Surrogate-model predictions for possibly hypothetical materials (not first-principles results)

We ran ML-r2SCAN meta-GGA on RbBaHfTaO6 (Cmcm) and found that its bulk modulus K is 130 GPa. When ordered LaNi2Zn1.5Mg0.5 (Pmmn, #59) is calculated with ML-r2SCAN meta-GGA, the bulk modulus K is 87 GPa. When PbZn8Sn3O16 (P2, #3) is calculated with ML-r2SCAN+rVV10, the bulk modulus K is 167 GPa. When Sr2B2N3I (P1, #1) is calculated with ML-r2SCAN meta-GGA, the bulk modulus K is 47.7 GPa. We ran ML-r2SCAN meta-GGA on Nd4La2O9 (P-1, #2) and found that its bulk modulus K is 126 GPa. When Tb3Er2Tl4Co22Si8 (Amm2, #38) is calculated with ML-GGA-PBEsol, the bulk modulus K is 144 GPa. We ran ML-r2SCAN meta-GGA on Be5NiB6O15 (P-4m2, #115) and found that its bulk modulus K is 244 GPa. When VInCo4IrAu (P-3m1, #164) is calculated with ML-r2SCAN meta-GGA, the bulk modulus K is 172 GPa. When HfNb2Re (Immm, #71) is calculated with ML-r2SCAN meta-GGA, the bulk modulus K is 194 GPa. We ran ML-r2SCAN+rVV10 on Pt3HfSe4 (P-43m, #215) and found that its bulk modulus K is 54 GPa. We ran ML-r2SCAN meta-GGA on Ba3RhPt6B2 (R-3m, #166) and found that its bulk modulus K is 123 GPa. We ran ML-r2SCAN+U on KHFe2Si4O12 (Imm2, #44) and found that its bulk modulus K is 65 GPa.